Approximate values from a learned model

We ran ML-DFT-r2SCAN on the ZrZn$_{2}$/β-Ga$_{2}$O$_{3}$(001) interface and found that its specific interface energy γ$_{i}$ is -1.54 J/m². When a-HfO$_{2}$ covered by crystalline PdZrN$_{2}$ is calculated with ML-DFT-r2SCAN (remark: a learned potential made the glass; this method failed a lab check), the effective gate work function φ$_{m}$,eff is 4.05 eV. When Pm-3m Ba3SnO(111) on P-3m1 SnS2(0001) is calculated with ML-r2SCAN+rVV10 (remark: this method failed a lab check), the interfacial work of separation is 1.87 J/m². We ran ML-r2SCAN+rVV10 with HSE06 band edges on a P2$_{1}$/c As$_{2}$Se$_{3}$(010)/P3$_{2}$21 SiO$_{2}$(01$\bar{1}$1) stack and found that its valence-band offset (As$_{2}$Se$_{3}$ minus SiO$_{2}$) is 3.34 eV. When a Cr atom occupying a Ta lattice site (CrTa) in BaTaF7 (space group Pa-3, no. 205) is calculated with ML-DD-RSH-CAM (remark: further charges may be stable), the (0/+) defect level above the top of the valence band is 2.49 eV. When $\mathrm{O_{i}}$ in rhombohedral yttrium borate (YBO$_{3}$) (space group #167) is calculated with ML-DFT-HSE06 (remark: further charges may be stable), the (-/0) defect level above the top of the valence band is 2.23 eV. When orthorhombic Cr$_{8}$Ga$_{4}$C$_{3}$N (space group #62) is calculated with ML-DFT-r2SCAN, the α$_{V}$/3 at 300 K is 10.0 ×10⁻⁶ K⁻¹. When CaLa2Al4CdO11 (space group C2/m) is calculated with ML-DFT-r2SCAN (remark: without LO-TO splitting), the highest-frequency Γ mode without LO–TO splitting is 883 cm⁻¹. When a P4$_{1}$2$_{1}$2 SiO$_{2}$(100)/P4/nmm SrHCl(001) stack is calculated with ML-r2SCAN+rVV10 (remark: this method failed a lab check), the interfacial work of separation is 1.20 J/m². We ran ML-DFT-r2SCAN on Cu2ScIn (space group P63/mmc) and found that its bulk modulus K is 104 GPa. We ran ML-DFT-r2SCAN on BaSn4Bi4Se8O30 (space group Cc) and found that its m$_{e}$* is 1.63 m0. We ran ML-DFT-r2SCAN on a-Al–Zn–P–O (22.5 at.% Al, 13.9 at.% Zn, 4.5 at.% P and 59 at.% O) (remark: a learned potential made the glass) and found that its dielectric constant κ (static) is 8.8. We ran ML-DFT-r2SCAN on the (10-10) surface of Ta2SnN (space group P63/mmc) and found that its E$_{surf}$ is 1.23 J/m². When the (100) face of orthorhombic barium thorate (BaThO$_{3}$) (space group #62) (from the bulk band edges) is calculated with ML-DFT-HSE06, the ionization potential is 6.19 eV. We ran ML-DFT-r2SCAN on amorphous W43Sn43Co14 oxide (remark: a learned potential made the glass) and found that its dielectric constant κ (static) is 12.2. When $\mathrm{Zr_{Pu}}$ in monoclinic rubidium sodium plutonium sulfide (RbNaPuS$_{3}$) (space group #11) is calculated with ML-r2SCAN with HSE06 band edges (remark: further charges may be stable), the (0/+) defect level above the top of the valence band is 0.78 eV. When $\mathrm{V_{Br}}$ in monoclinic Ca$_{2}$(O$_{2}$)Br$_{2}$ (space group #12) is calculated with ML-r2SCAN with HSE06 band edges (remark: further charges may be stable), the (0/+) defect level above the top of the valence band is 2.81 eV. When amorphous In56Lu28Zn16 oxide is calculated with ML-r2SCAN+rVV10 (remark: a learned potential made the glass), the energy of formation from the elements is -2.28 eV/atom. We ran ML-DFT-r2SCAN on a-Al–Ti–Nb–O (14.6 at.% Al, 14.3 at.% Ti, 5.9 at.% Nb and 65.2 at.% O) (remark: a learned potential made the glass) and found that its dielectric constant κ (static) is 18.5. When $\mathrm{Vac_{Be}}$ migration in monoclinic beryllium vanadium oxide (Be$_{2}$V$_{2}$O$_{7}$) (space group #15) (ion charge: 2, path: the easiest) is calculated with ML-r2SCAN on a learned potential's paths, the E$_{mig}$ is 1.51 eV. We ran ML-DFT-r2SCAN on the (111) surface of Fe3Sn4 (space group C2/m) and found that its E$_{surf}$ is 0.93 J/m². We ran ML-r2SCAN with HSE06's shift on a-Hf–Lu–Ti–Ta–O (20.1 at.% Hf, 7.2 at.% Lu, 4.1 at.% Ti, 2.7 at.% Ta and 65.9 at.% O) (remark: a learned potential made the glass; this method failed a lab check) and found that its predicted Tauc gap is 4.44 eV. When monoclinic gadolinium indium sulfide (GdIn$_{3}$S$_{6}$) (space group #11) is calculated with ML-GW (G₀W₀@HSE06), the predicted energy gap is 2.40 eV. When amorphous In52Sn38Sb10 oxide is calculated with ML-DFT-r2SCAN (remark: a learned potential made the glass), the dielectric constant κ (static) is 15.5.